A fitted model's guesses

[ML-r²SCAN] Zr-Nb-Tc compound ZrNb₂Tc [Immm, no. 71]: shear modulus = 72 GPa
[ML-r²SCAN] La₁₆In₃₆Cu₃Sn₁₂Au [Im-3m, no. 229]: shear modulus = 29.9 GPa
[ML-r²SCAN] Be3Co2Si2Ir11Ru2 [Cm]: shear modulus = 151 GPa
[ML-r²SCAN] Nb₂CSe [P6₃/mmc, no. 194]: formation energy = -0.77 eV per atom
[ML-r²SCAN+rVV10] C49 ZrSi₂(010)/tetragonal AgAlSe₂(101) interface (remark: this method failed a lab check): work of separation = 1.61 J/m²
[ML-r²SCAN+rVV10] a-Ga₄₂S₅₈ (remark: a learned potential made the glass): density = 3.58 g/cm³
[ML-HSE06] a-Ge₂₇S₆Sb₁₂Te₅₅ (remark: a learned potential made the glass): predicted gap without tail states = 1.29 eV
[ML-r²SCAN+U] CaScCuVO₆ [P1, no. 1]: predicted band gap = 1.83 eV